Compound; Space group; Method; r²SCAN orientation-averaged coefficient of linear thermal expansion at 300 K [ppm/°C]
KNa4Ca4(AsO4)4F; P1; ML-r2SCAN, quasi-harmonic to first order; 17.6
monoclinic SnPtSc2; P21/m; ML-r2SCAN, quasi-harmonic to first order; 10.7